ML estimates for real and hypothetical materials.

ML-r²SCAN run on RbClO3 (space group Pnma, orthorhombic) finished: me* = 3.2 m_0
ML-r²SCAN run on amorphous Si63Y37 oxynitride with 38% N (remark: a learned potential made the glass) finished: ε(0) = 11.5
ML-HSE06 run on Sr5CaO6 (space group C2/m), (100) surface, from the bulk band edges finished: ionization potential = 4.59 eV
ML-r²SCAN run on Ti5Zn2Sn intermetallic (space group P-62m, hexagonal) finished: unscreened plasma frequency = 1.97 eV
ML-r²SCAN+U run on LaNiInRuO6 (space group P4/nmm, tetragonal) finished: shear modulus = 67 GPa
ML-r²SCAN run on Zr6Sc11B2C9 (space group Pnma, orthorhombic) finished: B0 = 128 GPa
ML-r²SCAN+U run on KU2(PO4)3 (space group R-3c, rhombohedral) (remark: without LO-TO splitting) finished: highest optical phonon frequency at Γ = 1195 1/cm
ML-HSE06 run on Zn2TeSe (space group I-42d), (001) surface, from the bulk band edges finished: ionization potential = 5.61 eV
ML-HSE06 run on ordered Sr1.5Ca1.5InGaP4 (space group P2_1, monoclinic), (102) facet, from the bulk band edges finished: ionization potential = 3.99 eV
ML-r²SCAN+rVV10 run on samarium nickel arsenide Sm2NiAs2 (space group P6_3/mmc, hexagonal), neutral V_{As}, μ_As at the As-rich limit finished: ΔEf = 4.14 eV
ML-r²SCAN run on GaTiOs2 intermetallic (space group Fm-3m, cubic), (100) facet finished: specific surface energy = 2.90 J/m^2
ML-r²SCAN+rVV10 run on α-Cr2O3(01-12)/orthorhombic SiSe2(110) junction (remark: this method failed a lab check) finished: W_sep = 0.34 J/m^2